ML-r²SCAN+rVV10 gives CO4Ti (space group Pbca) an energy of formation of -2.35 eV per atom.
ML-r2SCAN predicts that Bi4KRhZn (space group Imma) has an energy of formation of -0.17 eV per atom.
ML-r2SCAN gives Ga2Ti3 (space group P2) an energy of formation of -0.44 eV per atom.
ML-HSE06 gives SbScZr (space group F-43m) an energy of formation of -0.68 eV per atom.